These calculated values have been blurred a little, so none is exact.

The short answer is that the approximate HSE06 binding energy (E_F at midgap, energy released on pairing) for Al on Hf's site next to Sr on Hf's site in HfZrO4 (Pc, an ordered alloy) is about -0.03 eV.
Checked the approximate r²SCAN 2D migration barrier in the (0 0 1) plane for Arᵢ migration in bulk 2H-WS₂ (neutral) (remark: r2SCAN's barrier changed by -0.38 eV from the smaller supercell to the larger, so it may not be converged in the cell's size) and got about 1.07 eV.
With approximate HSE06, the binding energy (E_F at midgap, energy released on pairing) for a nitrogen-on-selenium substitution paired with a nitrogen-on-selenium substitution (NSe–NSe) in ZnSe is about -0.63 eV.
Approximate r2SCAN+rVV10 with HSE06 band edges valence band offset E_v(film) − E_v(substrate) for R3c Ag3AsS3(11-20) on Fm-3m PbS(100): about 0.2 eV.
Based on approximate r²SCAN, the lowest energy found relative to the nearest-neighbour configuration for defects 4.9 Å apart in charge state 0 for a selenium-on-phosphorus substitution paired with a cadmium-on-indium substitution (SeP–CdIn) in InP is estimated at about 0.13 eV.
For the migration barrier E_m in the [0 0 1] direction of Agᵢ migration in zircon-type ZrSiO₄ (+1 charge state), approximate r²SCAN yields 0.1 eV.
Approximate r2SCAN with HSE06 band edges Schottky barrier Φ_p for TiN on 6H-SiC(000-1) (remark: this method failed its lab check): 2.8 eV.
For the TaN(10-10) [P-62m]/Hf₃Ge₂(100) [P4/mbm] interface, the work of separation at the approximate r2SCAN+rVV10 level of theory is about 4.17 J/m^2.
Estimated binding energy ((C(Ga)–Mg(Ga))⁺ formed from C(Ga)²⁺ + Mg(Ga)⁻, energy released on pairing) for a magnesium-on-gallium substitution paired with a carbon-on-gallium substitution (MgGa–CGa) in GaN (approximate HSE06): 1.43 eV.
Estimated conduction band offset E_c(Ge) − E_c(Si₀.₂₅Ge₀.₇₅) for the interface of Ge on Si0.25Ge0.75(001) (remark: the alloy is an ordered stand-in) (approximate HSE06): -0.03 eV.
Evaluating the highest saddle-point energy for solute jumps for titanium-vacancy-assisted migration of titanium-site tungsten in anatase TiO₂ (-2 charge state) with approximate r²SCAN gives 2.2 eV.
Q: What is the approximate HSE06 metastable (-/2-) double acceptor level below the conduction band for an yttrium-on-zirconium substitution paired with a lanthanum-on-zirconium substitution (YZr–LaZr) in HfZrO₄ (Pc, modeled as an ordered alloy)? A: 4.97 eV.
The table lists the approximate r²SCAN transfer energy from bulk Ge to bulk Si₀.₅Ge₀.₅ for interfacial O_i in Si₀.₅Ge₀.₅/Ge(001) (1.55 x 10^14 cm^-2) (remark: the alloy is an ordered stand-in) as -1.87 eV.
The table lists the approximate r2SCAN+rVV10 work of separation for the TaNi₂(001) [I4/mmm]/CaMg₂N₂(0001) [P-3m1] interface (remark: this method failed a lab check: work of separation) as about 1.99 J/m^2.
The conduction band offset E_c(film) − E_c(substrate) for a WS₂(0001) [P6₃/mmc]/InN(11-20) [P6₃mc] junction, according to approximate r2SCAN+rVV10 with HSE06 band edges, is 0.3 eV.
